Compound & Symmetry & Functional & Estimated E$_g$ [eV] \\
\hline
NaMg2AlSe4 & Pmn21 & ML-r2SCAN & 3.29 \\
TaCoWRh & No. 164 & ML-r2SCAN & 0.00 \\
TlReOF$_4$ & No. 12 & ML-r2SCAN+rVV10 & 0.47 \\
HfFeRuGe & No. 216 & ML-r2SCAN & 0.44 \\
PdP$_{14}$S$_2$ & No. 7 & ML-r2SCAN+rVV10 & 0.97 \\
Mg$_2$CoNiGe$_2$ & No. 187 & ML-r2SCAN & 0.00 \\
SrIn$_4$Ge$_3$O$_{13}$ & No. 173 & ML-r2SCAN & 2.64 \\
La4Ge2Bi & I-42d & ML-r2SCAN+rVV10 & 0.00 \\